Estimated by a model fitted to DFT

## Si2N2O (Cmc21), In on Si's site next to O on N's site
ML-predicted HSE06 results
binding energy (positive if they attract) (In_Si(-1) + O_N(+1) → In_Si–O_N(0)): 1.74 eV

## 2H-MoS2 (P63/mmc), nearest-neighbour pair of one Al atom in place of a host Mo atom and Al occupying one Mo site
ML-predicted HSE06 results
complex binding energy, Al_Mo(-1) + Al_Mo(-1) → Al_Mo–Al_Mo(-2): -0.04 eV

## wurtzite GaN, Y on Ga's site next to interstitial H
surrogate HSE06 results
binding energy associated with Y_Ga(0) + H_i(+1) → Y_Ga–H_i(+1): 0.54 eV

## α-Al2O3, vacant Al site beside a vacant Al site
ML-estimated HSE06 results
binding energy of the +1 complex: 1.28 eV

## hexagonal La2O3, Ca_La-Ge_La pair
ML-predicted HSE06 results
complex binding energy, Ca_La(-1) + Ge_La(+1) → Ca_La–Ge_La(0): 0.3 eV

## anatase TiO2, Zn on Ti's site next to interstitial C
ML-HSE06 results
defect-pair binding energy for Zn_Ti(0) + C_i(+4) → Zn_Ti–C_i(+4): 0.94 eV

## SiGe, ordered as zinc blende (the real alloy is random), Al on Si's site next to In on Si's site
surrogate HSE06 results
binding energy for all-neutral constituents: -0.07 eV

## Hf0.5Zr0.5O2 in hafnia's polar orthorhombic form, with Hf and Zr in alternate (001) planes, cadmium replacing a hafnium atom paired with phosphorus replacing a zirconium atom
ML-HSE06 results
binding energy (attraction positive) for Cd_Hf(-1) + P_Zr(+1) → Cd_Hf–P_Zr(0): 0.78 eV

## wurtzite AlN, Sc on Al's site next to Si on N's site
estimated HSE06 results
binding energy (attraction positive) for Sc_Al(0) + Si_N(-1) → Sc_Al–Si_N(-1): 0.04 eV

## β-Ga2O3, nearest-neighbor pair of a Cu atom at an interstitial site and Li on the Ga site
estimated HSE06 results
equilibrium binding energy at the conduction band's bottom: 1.72 eV

## bulk hexagonal BN, extra Cr atom between lattice sites adjacent to Be at an interstitial site
ML-estimated HSE06 results
binding energy (positive if they attract) (Fermi level at the conduction band's bottom): 1.17 eV

## monoclinic ZrO2 (P21/c), Mn occupying one Zr site with the Si-on-Zr substitution as its nearest neighbour
ML-predicted HSE06 results
complex binding energy, Mn_Zr(-2) + Si_Zr(-1) → Mn_Zr–Si_Zr(-3): 0.18 eV